Machine-learning estimates, not calculations

Formula; Space group; Case; Functional; Remark; Result
GaAs; -; vanadium at an interstitial site complexed with a Cl-on-As substitution; surrogate HSE06; -; complex binding energy for neutral defects (positive = bound) 0.85 eV
C; #227; Sb_C–Mg_C center; estimated HSE06; -; complex binding energy for Mg_C^{-} + Sb_C^{+} → (Mg_C-Sb_C)^{0} (positive = bound) 3.25 eV
β-Si3N4; -; Zn_Si–Ag_Si center; ML-HSE06; shallow levels aren't counted; (0/-) level relative to the valence band maximum 0.85 eV
InGaZnO4; #10; W_In–Ge_Ga center, an ordered alloy; ML-estimated HSE06; shallow levels aren't counted; (4+/3+) level relative to the valence band maximum 1.81 eV
4H-SiC; -; O_i–Ag_Si center; ML-estimated HSE06; shallow levels aren't counted; (0/-) level relative to the valence band maximum 0.99 eV
HfZrO4; Pc; Cd on Hf's site next to Si on Zr's site, an ordered alloy; ML-HSE06; -; complex binding energy for Cd_Hf^{2-} + Si_Zr^{0} → (Cd_Hf-Si_Zr)^{2-} (positive = bound) 0.54 eV
Si2N2O; Cmc21; S on N's site next to interstitial Cl; ML-estimated HSE06; -; complex binding energy for S_N^{+} + Cl_i^{+} → (S_N-Cl_i)^{2+} (positive = bound) -0.56 eV
α-Al2O3; R-3c; Hf on Al's site next to Li on Al's site; ML-predicted HSE06; -; complex binding energy for Hf_Al^{+} + Li_Al^{+} → (Hf_Al-Li_Al)^{2+} (positive = bound) 0.08 eV
Si; -; Cu_i–As_Si center; ML-HSE06; -; complex binding energy for Fermi level in the middle of the gap (positive = bound) -0.42 eV
zinc-blende SiGe; #216; N_i–Sb_Si center, an ordered alloy; ML-predicted HSE06; -; complex binding energy for neutral defects (positive = bound) 1.06 eV
GaSb; -; Ga-vacancy-assisted migration of Ga-site Nb, singly positive; ML-predicted HSE06; -; migration barrier 1.86 eV
CdTe; -; Cd-vacancy-assisted migration of Cd-site Si, doubly negative; ML-HSE06; -; migration barrier 1.74 eV
h-BN; -; Zr_B–O_N center; surrogate HSE06; -; complex binding energy for O_N^{+} + Zr_B^{0} → (O_N-Zr_B)^{+} (positive = bound) 1.64 eV
quartz-type GeO2; -; Sb_Ge–K_Ge center; ML-predicted HSE06; -; complex binding energy for K_Ge^{0} + Sb_Ge^{+} → (K_Ge-Sb_Ge)^{+} (positive = bound) 0.77 eV
monoclinic HfO2; P21/c; Sn on Hf's site next to interstitial Fe; estimated HSE06; -; complex binding energy for neutral defects (positive = bound) 0.24 eV
romarchite (SnO); -; P_Sn–Cd_Sn center; surrogate HSE06; -; complex binding energy for Fermi level in the middle of the gap (positive = bound) 0.47 eV